Estimates, from a fitted model

Columns: ML-estimated linear thermal expansivity [10⁻⁶/K]; ML-estimated thermal conductivity [W m⁻¹ K⁻¹]
SCl2F16 38 1.0
MgGe2O5 7.7 7.3
Zr2STa 7.5 14
Dy2CuS4 10 1.6
Al0.85Y0.15N 5.2 4.8
LiF·H2O 27 3.1
ClF 43 1.8